compound & symmetry & system & functional & remark & result \\
\hline
Mg$_3$H$_5$WC$_7$N$_6$ & R3m, rhombohedral & - & ML-r2SCAN+rVV10 & - & bulk modulus 48 GPa \\
amorphous Zr49Ti25La16Sr10 oxide & - & - & ML-r2SCAN+rVV10 & a learned potential made the glass & E-modulus 110 GPa \\
Ca2LaYGa2O8 & Pmc21 & (110) surface & ML-r2SCAN meta-GGA & - & specific surface energy 1.3 J/m² \\
Mg$_3$Al$_2$Ga$_6$Rh$_9$ & I$\bar{4}$2d, tetragonal & - & ML-r2SCAN meta-GGA & - & G 79 GPa \\
SrCu$_9$Au$_4$ & Pmmn, orthorhombic & - & ML-r2SCAN meta-GGA & - & predicted band gap 0.0 eV \\
Sr2Pa4TiAs2O19 & C2 & - & ML-r2SCAN meta-GGA & - & predicted band gap 2.9 eV \\
ML WSi$_2$N$_4$ supported on Ni(111) & - & - & ML-r2SCAN+rVV10 & - & work per unit area to rigidly separate the interface 0.5 J/m² \\
Ac$_2$O$_2$(CrO$_4$) & C2/c, monoclinic & T = 300 K & ML-r2SCAN meta-GGA & - & isotopically pure κ$_{ph}$ 2.0 W/m-K \\
film of RbF(100) [Fm$\bar{3}$m] on Cr$_2$AlC(0001) [P6$_3$/mmc] & - & - & ML-r2SCAN+rVV10 & this method failed a lab check & work of interfacial separation 0.6 J/m² \\
monoclinic USc2Rb3S6 & C2/m & absolute temperature 300 K & ML-r2SCAN+rVV10 & - & isotopically pure κ$_{ph}$ 3 W/m-K \\
ML MoTe$_2$ supported on TaS$_2$ & - & - & ML-r2SCAN+rVV10 with HSE06 band edges & this method failed a lab check & φ$_{Bn}$ 1.4 eV \\
Ca2Pt3PdCo4 & P-4m2 & - & ML-r2SCAN meta-GGA & - & bulk modulus 128 GPa \\
Zr$_2$N$_2$S(0001) [P6$_3$/mmc]/K$_3$Bi(0001) [P6$_3$/mmc] stack & - & - & ML-r2SCAN+rVV10 with HSE06 band edges & - & hole barrier from Zr$_2$N$_2$S into K$_3$Bi -1.5 eV \\
Nb$_6$C$_5$/ZnS(110) interface & - & - & ML-r2SCAN meta-GGA & - & interface energy E$_{int}$ 0.9 J/m² \\
Sc$_2$MnIn$_4$Ni$_9$Pd$_8$ & Cm, monoclinic & - & ML-HSE06 hybrid DFT & - & predicted band gap 0.0 eV \\
a-S-Ge-Ga (26 at.% Ge and 18 at.% Ga, balance S) & - & - & an ML model of a learned potential & - & mass density (ρ) 3.4 g/cm3 \\
BaFe$_2$S$_3$(001) surface & Pm, monoclinic & - & ML-r2SCAN meta-GGA & - & specific surface energy 0.5 J/m² \\
Dy$_2$(SO$_4$)$_3$ & C2/c, monoclinic & - & ML-r2SCAN meta-GGA & - & average electron effective mass 3 mₑ \\
Nb$_3$V electrode on a-HfO$_2$ & - & - & ML-r2SCAN meta-GGA & a learned potential made the glass & unrelaxed W$_{ad}$ 3.2 J/m² \\
film of MgO$_2$H$_2$(0001) [P$\bar{3}$m1] on Li(111) [Im$\bar{3}$m] & - & - & ML-r2SCAN+rVV10 & this method failed a lab check & work of interfacial separation 0.7 J/m² \\
largely disordered Ag3Ru on amorphous HfO2 with 4.5 O/nm² between them & - & - & ML-r2SCAN meta-GGA & a learned potential made the glass & unrelaxed W$_{ad}$ 2.6 J/m² \\
Ca$_4$LaBPdPt$_2$Rh$_2$ & P4/mmm, tetragonal & - & ML-r2SCAN meta-GGA & - & formation energy per atom -0.8 eV atom⁻¹ \\
B3H6Ir3Br2 & Pnnm & - & ML-r2SCAN+rVV10 & - & hole eff. mass 1.4 mₑ \\
Tl$_2$MgCl$_8$ & C2/m, monoclinic & - & ML-r2SCAN+rVV10 & - & bulk modulus 18 GPa \\